Provenance: each value below was estimated by a machine-learned model emulating the named method, and none was calculated or measured. Some random noise has been added.

If estimated HSE06 is used for the 1NN complex of the Al_i defect with As occupying one Ge site in SiGe, ordered as zinc blende (the real alloy is random), the resulting binding energy (energy released when two neutral defects form a neutral pair) is about 0.6 eV.
This section concerns the Hf-on-Si substitution immediately neighbouring the Ti interstitial in Si (Fd-3m), whose pair stabilization energy (energy saved by combining two neutral defects into a neutral complex) in estimated HSE06 is about 1.2 eV.
Note that the estimated HSE06 neutral-pair binding energy (positive when the pair is more stable than its separate neutral parts) for an extra Ta atom between lattice sites immediately neighbouring O on the Si sublattice in SiGe, ordered as zinc blende (the real alloy is random) is about 2.8 eV.
For the binding energy (separated minus paired, all defects neutral) for the nearest-neighbour configuration of the F_Ge substitutional defect and a single Ta atom replacing Ge in Ge (Fd-3m), the estimated HSE06 value is 2.5 eV.
